{"formula": "ZrLiCsSe3", "sg": "Cmcm", "xc": "ML-r²SCAN+rVV10", "ΔH_f [eV per atom]": -1.61}
{"formula": "Bi3CoY3Ca9O24", "sg": "P4/nmm", "xc": "ML-r²SCAN", "hole effective mass [m_e]": 4.3}
{"formula": "BaC2", "sg": "I-4m2", "xc": "ML-HSE", "estimated band-gap energy [eV]": 3.23}
{"formula": "CeTeO5", "sg": "C2/c", "xc": "ML-r²SCAN", "electron effective mass [m_e]": 19.3}
{"formula": "crystalline MoN–HfO2 interface, interfacial oxygen 4.5 nm⁻²", "xc": "ML-r²SCAN", "remark": "a learned potential made the glass; this method failed a lab check", "gate electrode EWF [eV]": 5.09}
{"formula": "Au3KGeS4", "sg": "Pbca", "xc": "ML-r²SCAN", "electron effective mass [m_e]": 0.55}
{"formula": "monolayer SnS on Cd(0001)", "xc": "ML-r²SCAN+rVV10 with HSE06 band edges", "remark": "this method failed a lab check", "barrier height Φ_Bn [eV]": 0.73}
{"formula": "bcc Ta", "case": "dilute-limit Hf incorporation", "xc": "ML-r²SCAN", "dissolution energy from the elemental solute [eV]": 0.50}